Approximate values from a learned model for known or invented materials (not first-principles results)

ML-HSE06 + SOC gives the GaSb0.6875As0.3125/Ga0.875Al0.125P heterojunction on GaAs(001) (remark: this method failed a lab check) an electron barrier from the first layer into the second of -0.2 eV.